These calculated values have been blurred a little, so none is exact

* 4H-silicon carbide in P63mc, K hopping between interstitial positions, charge state +1: approximate r²SCAN (remark: r2SCAN's barrier changed by -0.42 eV from the smaller supercell to the larger, so it may not be converged in the cell's size; At the highest saddle the closed shell isn't the lowest electronic state) (0 0 1) in-plane migration barrier 2.12 eV
* HfO2 in Pca21, Al on Hf's site next to Si on Hf's site: approximate HSE pairing energy (isolated defects minus complex) for Al_Hf⁻¹ + Si_Hf⁰ ⇌ (Al_Hf-Si_Hf)⁻¹ 0.73 eV
* wurtzite gallium nitride, pair made of a Ga-site vacancy and Al on the Ga site (V_Ga–Al_Ga): approximate HSE transition level ε(-1/-2) measured down from the CBM 1.42 eV
* C (carbon) in Fd-3m, pair made of P at a substitutional site and P at a substitutional site (P_C–P_C): approximate HSE (remark: P_C–P_C(0) has rearranged away from the named sites; the host may rearrange around P_C–P_C(0)) pairing energy (isolated defects minus complex) for P_C⁰ + P_C⁰ ⇌ (P_C-P_C)⁰ 1.88 eV
* BN (boron nitride) in F-43m, pair made of Si on the B site and Si on the B site (Si_B–Si_B): approximate HSE transition level ε(+1/0) measured from the VBM 4.4 eV
* HfZrO4 in Pc, Al on Zr's site next to La on Hf's site, an ordered alloy: approximate HSE pairing energy (isolated defects minus complex) for Al_Zr⁻¹ + La_Hf⁻¹ ⇌ (Al_Zr-La_Hf)⁻² -0.07 eV
* hexagonal La2O3 in P-3m1, N on O's site next to Zr on La's site: approximate HSE transition level ε(0/-2) measured from the VBM 4.78 eV
* zincblende gallium arsenide, pair made of Te on the As site and Ga on the As site (Te_As–Ga_As): approximate HSE pairing energy (isolated defects minus complex) for Ga_As⁰ + Te_As⁺¹ ⇌ (Ga_As-Te_As)⁺¹ 0.48 eV
* cubic yttrium oxide in Ia-3, pair made of an O-site vacancy and Ca on the Y site (V_O–Ca_Y): approximate HSE pairing energy (isolated defects minus complex) for Ca_Y⁻¹ + V_O⁺² ⇌ (Ca_Y-V_O)⁺¹ 0.96 eV
* cubic BAs in F-43m, Si on As's site next to a vacancy of B: approximate HSE pairing energy (isolated defects minus complex) for E_F at the CBM -0.94 eV
* β-gallium oxide in C2/m, pair made of N on the O site and Ge on the Ga site (N_O–Ge_Ga): approximate HSE transition level ε(+2/+1) measured from the VBM 1.58 eV
* B4 zinc oxide, pair made of a Zn-site vacancy and In on the Zn site (V_Zn–In_Zn): approximate HSE pairing energy (isolated defects minus complex) for E_F at midgap 1.69 eV
* MgO in Fm-3m, Al on Mg's site next to a vacancy of Mg: approximate HSE pairing energy (isolated defects minus complex) for Al_Mg⁺¹ + V_Mg⁺¹ ⇌ (Al_Mg-V_Mg)⁺² 0.15 eV
* zinc-blende AlAs in F-43m, C on As's site next to Te on As's site: approximate HSE pairing energy (isolated defects minus complex) for C_As⁻¹ + Te_As⁺¹ ⇌ (C_As-Te_As)⁰ 0.48 eV
* cubic indium phosphide in F-43m, pair made of Sn on the In site and Sn on the In site (Sn_In–Sn_In): approximate HSE pairing energy (isolated defects minus complex) for Sn_In⁺¹ + Sn_In⁺¹ ⇌ (Sn_In-Sn_In)⁺² -0.44 eV
* silicon-I, pair made of Se at a substitutional site and Au at a substitutional site (Se_Si–Au_Si): approximate HSE pairing energy (isolated defects minus complex) for Au_Si⁰ + Se_Si⁺¹ ⇌ (Au_Si-Se_Si)⁺¹ 1.29 eV
* sapphire (alumina), pair made of Zn on the Al site and N on the O site (Zn_Al–N_O): approximate HSE pairing energy (isolated defects minus complex) for N_O⁰ + Zn_Al⁻¹ ⇌ (N_O-Zn_Al)⁻¹ 0.14 eV
* α-quartz SiO2 in P3221, C on O's site next to P on Si's site: approximate HSE (remark: C_O–P_Si(-1) is lower with its parts further apart; C_O–P_Si(-3) has rearranged away from the named sites; the host may rearrange around C_O–P_Si(-3); C_O–P_Si(-3) may not be converged; at or just beyond a band edge in HSE06) transition level ε(-1/-3) measured from the VBM 7.85 eV
* HfSiO4 in I41/amd, B migration by the interstitial mechanism, zircon-type, charge +3: approximate HSE migration energy (E_m) parallel to [0 0 1] 0.67 eV
* bulk 2H-tungsten disulfide in P63/mmc, Mo hopping between interstitial positions, charge state 0: approximate HSE (remark: r2SCAN's barrier changed by -0.24 eV from the smaller supercell to the larger, so it may not be converged in the cell's size; In r2SCAN, at the lowest form or the saddle, the supercell's whole layers have slid past each other by 0.3 Å, which one atom in a real crystal can't cause, so the real barrier may differ) (0 0 1) in-plane migration barrier 0.17 eV
* monoclinic zirconia, pair made of H in an interstitial position and Ta on the Zr site (H_i–Ta_Zr): approximate HSE pairing energy (isolated defects minus complex) for Ta_Zr⁺¹ + H_i⁺¹ ⇌ (Ta_Zr-H_i)⁺² 0.31 eV
* ordered zincblende SiGe in F-43m, Cu hopping between interstitial positions, charge state +1: approximate r²SCAN (remark: The lowest form's or the saddle's largest moves, in the smaller cell and then in HSE06, add up to over 0.8 Å, so HSE06's value is less sure) E_mig for 3D diffusion 0.07 eV
* AlN in P63mc, Pt migration by the interstitial mechanism, wurtzite, charge 0: approximate r²SCAN (0 0 1) in-plane migration barrier 1.56 eV
* Si2N2O in Cmc21, Cr migration by the interstitial mechanism, orthorhombic, charge +1, unpaired electrons: 5: approximate r²SCAN migration energy (E_m) parallel to [0 0 1] 0.66 eV